Estimates for ideal, clean interfaces

At the ML-predicted r²SCAN+rVV10 level, Ag (110) (Fm$\bar{3}$m) on top of FeCo (110) (Pm$\bar{3}$m) shows a work of separation per unit area of 2.8 J m⁻².
According to ML-predicted r²SCAN+rVV10, Cmcm CsCuO(010) on P42/nmc HfO2(101) has a work of separation per unit area of 0.5 J m⁻².
According to ML-predicted r²SCAN+rVV10, P63/mmc Ru(10-10) on Fm-3m ZrB12(100) has a work of separation per unit area of 4.7 J m⁻².
At the ML-predicted r²SCAN+rVV10 level, Sr (0001) (P6$_3$/mmc) on top of TiIr$_3$ (111) (Pm$\bar{3}$m) shows a work of separation per unit area of 2.6 J m⁻².
At the ML-predicted r²SCAN+rVV10 level, CuSe$_2$ (001) (Pnnm) on top of Cr (110) (Im$\bar{3}$m) shows a work of separation per unit area of 3.1 J m⁻².
At the ML-predicted r²SCAN+rVV10 level, BaMoO$_3$ (100) (Pm$\bar{3}$m) on top of LaSeF (10$\bar{1}$0) (P6$_3$/mmc) (remark: this method failed a lab check: work of separation) shows a work of separation per unit area of 1 J m⁻².
According to ML-predicted r²SCAN+rVV10, Im-3m V(100) on P-62m SrAs(10-10) (remark: this method failed a lab check: work of separation) has a work of separation per unit area of 2 J m⁻².
At the ML-predicted r²SCAN+rVV10 level, CdAs$_2$ (100) (I4$_1$22) on top of AgScSe$_2$ (10$\bar{1}$2) (P$\bar{3}$m1) shows a work of separation per unit area of 0.8 J m⁻².
At the ML-predicted r²SCAN+rVV10 level, ZrTe$_5$ (010) (Cmcm) on top of CaMg$_2$Bi$_2$ (0001) (P$\bar{3}$m1) (remark: this method failed a lab check: work of separation) shows a work of separation per unit area of 0.4 J m⁻².
At the ML-predicted r²SCAN+rVV10 level, P63/mmc Be(0001) on R-3m KErTe2(10-14) (remark: this method failed a lab check: work of separation) shows a work of separation per unit area of 0.7 J m⁻².
At the ML-predicted r²SCAN+rVV10 level, Fm-3m KF(100) on F-43m HfPdSn(110) shows a work of separation per unit area of 0.8 J m⁻².
At the ML-predicted r²SCAN+rVV10 level, NbN (10$\bar{1}$0) (P$\bar{6}$m2) on top of Bi$_2$Se$_3$ (0001) (R$\bar{3}$m) (remark: this method failed a lab check: work of separation) shows a work of separation per unit area of 0.3 J m⁻².
According to ML-predicted r²SCAN+rVV10, Pd$_5$B$_2$ (100) (C2/c) on top of KO (111) (Cmce) (remark: this method failed a lab check: work of separation) has a work of separation per unit area of 0.8 J m⁻².
According to ML-predicted r²SCAN+rVV10, P-6m2 WC(11-20) on Immm Nb3B4(001) has a work of separation per unit area of 4.4 J m⁻².
According to ML-predicted r²SCAN+rVV10, CuAu (101)/Al$_2$O$_3$ (11$\bar{2}$0) (corundum structure) (remark: this method failed a lab check: a work of adhesion's change between two substrates) has an interface separation energy of 1.2 J m⁻².
At the ML-predicted r²SCAN+rVV10 level, YZn (110) (Pm$\bar{3}$m) on top of ZrGeO$_4$ (001) (I4$_1$/a) (remark: this method failed a lab check: work of separation) shows a work of separation per unit area of 2.5 J m⁻².
According to ML-predicted r²SCAN+rVV10, Ti$_5$Si$_4$ (001) (P4$_1$2$_1$2) on top of BAsO$_4$ (100) (I$\bar{4}$) (remark: this method failed a lab check: work of separation) has a work of separation per unit area of 2.9 J m⁻².
According to ML-predicted r²SCAN+rVV10, TlF$_3$ (101) (Pnma) on top of MnS (100) (Fm$\bar{3}$m) has a work of separation per unit area of 1.6 J m⁻².
According to ML-predicted r²SCAN+rVV10, Cu$_3$Sn (001) (Pmmn) on top of Ag$_2$BaS$_2$ (0001) (P$\bar{3}$m1) (remark: this method failed a lab check: work of separation) has a work of separation per unit area of 1.1 J m⁻².
According to ML-predicted r²SCAN+rVV10, CuZn (110)/HfO$_2$ (101) (tetragonal zirconia structure) (remark: this method failed a lab check: a work of adhesion's change between two substrates) has an interface separation energy of 0.7 J m⁻².
At the ML-predicted r²SCAN+rVV10 level, Dy (0001) (P6$_3$/mmc) on top of HfH$_2$ (101) (I4/mmm) shows a work of separation per unit area of 2.3 J m⁻².
According to ML-predicted r²SCAN+rVV10, VH$_2$ (110) (Fm$\bar{3}$m) on top of Sr$_3$P$_2$O$_8$ (01$\bar{1}$2) (R$\bar{3}$m) (remark: this method failed a lab check: work of separation) has a work of separation per unit area of 1.2 J m⁻².
At the ML-predicted r²SCAN+rVV10 level, Al (111)/MgSiN$_2$ (100) (β-NaFeO2 structure) (remark: this method failed its lab check) shows an interface separation energy of 1.9 J m⁻².
According to ML-predicted r²SCAN+rVV10, Tc (0001) (P6$_3$/mmc) on top of Hf$_2$Te (001) (C2/m) has a work of separation per unit area of 2.5 J m⁻².